Estimates for ideal, clean interfaces

When V3Si(111) on top of Be(0001) is calculated with ML-r2SCAN+rVV10, the W_sep is 3.62 J/m^2.
When Al(111) on Mo2C(110) (ζ-Fe2N structure) is calculated with ML-r2SCAN+rVV10 (remark: this method has passed no lab check, and failed one on pairs that react), the W_sep is 3.78 J/m^2.